# Surrogate-model predictions for materials that may not exist

With ML-r2SCAN+rVV10 with HSE06 band edges, we obtain for Mn on Te's site in Te2O3F2 (P-1) (in the growth that favours it most) (remark: further charges may be stable) a formation energy with Fermi level at valence band top (charge +1) of 0.93 eV. Calculations on Al on Zn's site in HgZnS2 (P-4m2) (in the growth that favours it most) with ML-r2SCAN with HSE06 band edges (remark: further charges may be stable) yield a formation energy with Fermi level at valence band top (charge +1) of -1.06 eV. With ML-r2SCAN+rVV10 with HSE06 band edges, we obtain for a F substitutional on Te (F_Te) in Cu2Ga2Te3S (C2) (in the growth that favours it most) (remark: further charges may be stable) a formation energy with Fermi level at valence band top (charge +1) of 1.21 eV. With ML-r2SCAN with HSE06 band edges, we obtain for interstitial Zr (Zr_i) in ZrTiO4 (P2/c) (in the growth that favours it most) (remark: further charges may be stable) a formation energy with Fermi level at valence band top (charge +1) of 1.36 eV. With ML-r2SCAN+rVV10 with HSE06 band edges, we obtain for interstitial Cu (Cu_i) in SrCuSb (P63/mmc) (in the growth that favours it most) (remark: further charges may be stable) a formation energy with Fermi level at valence band top (charge +1) of 2.01 eV. Calculations on a F substitutional on Te (F_Te) in Cu2InGaTe2Se2 (C2) (in the growth that favours it most) with ML-r2SCAN+rVV10 with HSE06 band edges (remark: further charges may be stable) yield a formation energy with Fermi level at valence band top (charge +1) of 1.09 eV. With ML-r2SCAN+rVV10 with HSE06 band edges, we obtain for a Cl substitutional on S (Cl_S) in Bi2Se2S (Pnma) (in the growth that favours it most) (remark: further charges may be stable) a formation energy with Fermi level at valence band top (charge +1) of -1.02 eV. Calculations on a substitutional Zr atom (Zr_Si) in Si (Fd-3m) (in the growth that favours it most) with ML-r2SCAN with HSE06 band edges (remark: further charges may be stable) yield a formation energy with Fermi level at valence band top (charge +1) of 2.97 eV.